Estimates, from a fitted model

For each compound: ML-estimated volume per atom [Å³ per atom]; ML-estimated ΔH_f [eV/atom]; ML-estimated bulk modulus K [GPa]; ML-estimated highest optical phonon frequency [cm⁻¹]
B2H3O is 9.88 -0.66 8.9 3000
Sr2CoSe2Cl2O6 is 17.01 -1.9 44.6 800
Tm2CoSb2WO10 is 12.95 -2.4 106 850
Sr0.1Ca1.9SiB2O7 is 10.21 -3.2 149 1200
Ba2Ga2O5 is 16.10 -2.7 91 760
CaFe2Se4O12 is 14.01 -1.4 45.8 890
Pr3MgPb5 is 28.8 -0.62 54 180
ScCdCu4 is 14.55 -0.23 115 290
Ga6Hg3N2O17 is 12.83 -1.4 88 1300
C3H9ClRu is 9.88 -0.19 11.9 3200
CuAl9Ni is 15.79 -0.22 94 370
Ba0.8Sr0.2HCl is 22.8 -1.8 35.0 830
Rb3Cu20Te13 is 22.1 -0.29 45.5 200
Ge17H15N5O2 is 14.89 -0.15 22.7 1900
SrTeW2O9 is 13.75 -2.2 63 1000
Hg2C2S2O (Pnma) is 20.8 -0.16 16.4 1800